Estimated by a model fitted to DFT

When the Vac_{W}–Se_{S} pair in 2H-tungsten disulfide in P6₃/mmc, No. 194 is calculated with surrogate HSE, the binding energy (positive if they attract) (Se_S(0) + v_W(-3) → Se_S–v_W(-3)) is 0.16 eV. When the P_{N}–C_{N} pair in cubic boron nitride is calculated with surrogate HSE, the binding energy (positive if they attract) (Fermi level at mid-gap) is -0.19 eV. When silver-vacancy-assisted migration of silver-site tantalum in silver in Fm3̄m, No. 225 (fcc) is calculated with surrogate r²SCAN, the migration barrier is 0.7 eV. When diffusion of interstitial cadmium in germanium in Fd3̄m, No. 227 (diamond-cubic, charge state +2) is calculated with ML-HSE, the migration barrier is 0.51 eV. When the Nᵢ–Al_{Hf} pair in ferroelectric orthorhombic hafnium oxide is calculated with surrogate HSE, the binding energy (positive if they attract) (Al_Hf(-1) + N_i(+2) → Al_Hf–N_i(+1)) is 1.7 eV. When the Fᵢ–Te_{O} pair in α-quartz silica in P3₂21, No. 154 is calculated with surrogate HSE (remark: shallow levels aren't counted), the transition level above valence band (+2/+1) is 0.52 eV. When diffusion of interstitial arsenic in germanium dioxide in P4₂/mnm, No. 136 (rutile, charge state +3) is calculated with ML-estimated r²SCAN, the migration barrier is 2.08 eV. When the Se_{O}–In_{Ti} pair in anatase titanium dioxide in I4₁/amd, No. 141 is calculated with ML-predicted HSE, the binding energy (positive if they attract) (In_Ti(-1) + Se_O(+2) → In_Ti–Se_O(+1)) is 0.41 eV. We ran ML-predicted HSE on the Hᵢ–Sc_{Si} pair in 4H-silicon carbide and found that its binding energy (positive if they attract) (Sc_Si(-1) + H_i(-1) → Sc_Si–H_i(-2)) is -0.02 eV. We ran estimated HSE on the Nᵢ–Hf_{Ga} pair in wurtzite gallium nitride in P6₃mc, No. 186 (remark: shallow levels aren't counted) and found that its transition level below conduction band (+1/0) is 1.5 eV. We ran estimated HSE on the Fᵢ–Al_{Si} pair in zinc-blende Si₀.₅Ge₀.₅ (chemically ordered alloy) and found that its binding energy (positive if they attract) (Al_Si(-1) + F_i(+1) → Al_Si–F_i(0)) is 0.61 eV. When interstitial Cr next to interstitial O in diamond cubic Si in Fd-3m is calculated with ML-estimated HSE (remark: shallow levels aren't counted), the transition level above valence band (+1/0) is 1.13 eV. We ran surrogate HSE on the Vac_{O}–Na_{Zr} pair in m-zirconia (remark: shallow levels aren't counted) and found that its transition level above valence band (-2/-3) is 5.07 eV. We ran surrogate HSE on Ge on Zn's site next to Ti on Zn's site in wurtzite ZnO in P63mc and found that its binding energy (positive if they attract) (Fermi level at the valence band's top) is -1.66 eV. When Te on O's site next to Zn on Y's site in cubic Y2O3 in Ia-3 is calculated with ML-estimated HSE, the binding energy (positive if they attract) (between neutral defects) is 2.56 eV. When Ca on Al's site next to Na on Al's site in wurtzite AlN in P63mc is calculated with estimated HSE (remark: shallow levels aren't counted), the transition level above valence band (-2/-3) is 2.51 eV.